According to ML-r2SCAN+rVV10, a film of Li(110) on B-ended MgB2(0001) (aluminium diboride structure) (remark: this method failed a lab check) has an ideal work of separation of 3.9 J m-2.
At the ML-r²SCAN level, Cu2MnHfTe4 (I-42m) shows a hole mass of 1.2 m0.
At the ML model of a learned potential level, Al11As66Te23 glass shows a density ρ of 4.8 g/cc.
According to ML-HSE, the H28C35BrN9 (10-11) surface (R-3m) (from the bulk band edges) has an E_vac − E_VBM of 6.1 eV.
At the ML-r²SCAN level, La4SiAs7 (Pm) shows a Drude plasma frequency of 2.8 eV.
According to ML-r²SCAN, Sc6CoPd3 (P2_1/c) has a ΔHf of -0.6 eV atom⁻¹.
According to ML-HSE06 + SOC, the Zn0.3125Cd0.25Mg0.4375S/AlP interface (substrate: Ge(110)) (remark: this method failed a lab check) has an electron barrier from Zn0.3125Cd0.25Mg0.4375S into AlP of 0.0 eV.
According to ML-r2SCAN+rVV10 with HSE06 band edges, a lithium dopant on a zinc site (Li_Zn) in BeZn2Hg12Te15 (R3m) (in the growth that favours it most) (remark: further charges may be stable) has a defect formation energy E^f for a mid-gap Fermi level of 0.1 eV.
According to ML-r²SCAN, the AlAsS4 (001) surface (P-42c) has an E_vac − E_VBM of 6.5 eV.
According to ML-r²SCAN, Hf3Pd2Ge4 (C2/m) has a predicted bandgap of 0.0 eV.
At the ML-r²SCAN level, a dilute Ge solute in La (P6_3/mmc) shows a solution energy referenced to the solute's elemental chemical potential of -1.4 eV.
At the ML-r2SCAN+rVV10 level, Sn0.6Al0.4 glass (remark: a learned potential made the glass) shows a density ρ of 5.3 g/cc.
At the ML-r²SCAN level, CaAsP (C2) (remark: without LO-TO splitting) shows a top zone-centre optical mode of 396 1/cm.
At the ML-HSE level, C6H16YN14O10 (P-1) shows a predicted bandgap of 2.5 eV.
According to ML-r²SCAN, Ce2HfGeS4O4 (Pmma) has a ΔHf of -2.5 eV atom⁻¹.
According to ML-GGA-PBEsol, the Pt9Ag17P (0001) surface (R3m) has a surface energy per unit area of 1.1 J m-2.